Task: estimate the ML-r2SCAN result for the (10-11) surface of MgSbI in P-62m.
Answer: surface energy per unit area 0.18 J/m^2

Q: What does ML-r2SCAN give for the TiPt8–Si(100) interface, with segregated Zn?
A: The interface energy is -1.29 J/m^2.

Q: What does ML-r2SCAN+U give for the (100) surface of NiV2O6 in C2/c (from the bulk band edges)?
A: The IP is 9.24 eV.

Q: What does ML-r2SCAN with HSE06 band edges give for the ScGa–GaP(110) interface (remark: this method failed a lab check)?
A: The φBn is 1.01 eV.

Task: estimate the ML-r2SCAN+rVV10 result for Hg3CrO6 in P-1.
Answer: incompressibility 47.9 GPa

Q: What does ML-r2SCAN give for Zn3Ta2O8 in C2?
A: The shear modulus G is 46.4 GPa.

Q: What does ML-r2SCAN give for Ba2CuO2Br in P1 (remark: without LO-TO splitting)?
A: The ω_max(Γ) is 627 cm-1.

Task: estimate the ML-r2SCAN+rVV10 result for the (010) surface of Ba2SrMg4Hg2F18 in Immm.
Answer: surface energy per unit area 0.68 J/m^2

Q: What does ML-r2SCAN give for LaY2Sc12Sb3As12 in P2/m?
A: The incompressibility is 82 GPa.

Q: What does ML-r2SCAN+rVV10 give for the (20-21) surface of RbSc3Se4 in P6_3/mmc?
A: The WF is 2.82 eV.

Q: What does ML-r2SCAN give for BZr3N2 in P6_3/mmc?
A: The shear modulus G is 138 GPa.

Task: estimate the ML-PBEsol+SOC result for CuZr6N4 in Cmcm.
Answer: bulk resistivity at room temperature 62 μΩ-cm

Task: estimate the ML-r2SCAN with HSE06 band edges result for the Mg_{Li} defect in Li2PdO2 in Immm (under the most favorable growth conditions for the defect) (remark: further charges may be stable).
Answer: midgap formation energy 1.45 eV

Task: estimate the ML-r2SCAN result for the (110) surface of Bi2CaO5 in Pbca.
Answer: surface energy per unit area 0.66 J/m^2

Task: estimate the ML-HSE06+SOC result for the junction between CdxMg1−xS (x = 0.75) and InxGa1−xAs (x = 0.25) grown on GaAs(001) (remark: this method failed a lab check).
Answer: valence-band edge of Cd0.75Mg0.25S above that of In0.25Ga0.75As -1.68 eV

Task: estimate the ML-HSE06+SOC result for the junction between InxGa1−xAs (x = 0.375) and GaP1−xSbx (x = 0.75) grown on AlP(001) (remark: this method failed a lab check).
Answer: conduction-band edge of GaP0.25Sb0.75 above that of In0.375Ga0.625As 0.17 eV

Q: What does ML-r2SCAN+rVV10 give for Cs2KAs in P6_3/mmc?
A: The valence-band hole effective mass is 2.35 m₀.

Q: What does ML-r2SCAN+rVV10 give for C20H40CuTi6O8 in P-1?
A: The valence-band hole effective mass is 20.1 m₀.

Q: What does ML-r2SCAN+rVV10 with HSE06 band edges give for the TiC(100)/ML MoSi2N4 junction (remark: this method failed a lab check)?
A: The φBn is 0.77 eV.

Task: estimate the ML-HSE06 result for Na2TlCdF8 in Pmmm.
Answer: estimated bandgap 0.11 eV

Task: estimate the ML-r2SCAN result for RaAu in Pnma.
Answer: incompressibility 29.9 GPa

Q: What does ML-HSE06 give for Si3Po5Ir3Ru in C2?
A: The optical permittivity ε_opt is 17.3.

Q: What does ML-PBEsol give for CaGa3AlCeN6 in P1 (remark: without LO-TO splitting)?
A: The ω_max(Γ) is 729 cm-1.

Task: estimate the ML model of a dielectric-dependent hybrid+SOC result for the junction between KNbO3 and KTaxNb1−xO3 (x = 0.75) grown on SrTiO3(001) (remark: this method failed a lab check).
Answer: conduction-band edge of KTa0.75Nb0.25O3 above that of KNbO3 0.44 eV

Q: What does ML-r2SCAN give for MgNb5Zn3In3 in P21/m?
A: The shear modulus G is 48.5 GPa.

Task: estimate the ML-r2SCAN result for V5Mn4Rh in P4/mmm.
Answer: bulk resistivity at room temperature 19.9 μΩ-cm

Q: What does ML-r2SCAN with HSE06 band edges give for the NiBi2–β-Ga2O3(010) interface (remark: this method failed a lab check)?
A: The φBn is 0.82 eV.

Q: What does ML-r2SCAN+rVV10 with HSE06 band edges give for the Va_{Se} defect in LiGe3SbSe5 in R3m (under the most favorable growth conditions for the defect) (remark: further charges may be stable)?
A: The midgap formation energy is 1.33 eV.

Task: estimate the ML-HSE06 result for CuCrS2 in R-3m.
Answer: optical permittivity ε_opt 7.76

Q: What does ML-r2SCAN give for MgIr6Si4 in P-6m2?
A: The Drude plasma frequency is 3.09 eV.

Task: estimate the ML-r2SCAN+rVV10 result for bilayer TaNiTe2 (remark: this method failed a lab check).
Answer: work of adhesion (Wad) 0.372 J/m^2

Task: estimate the ML-HSE06 result for the (001) surface of Li2AgAsS4 in I-42m (from the bulk band edges).
Answer: IP 6.25 eV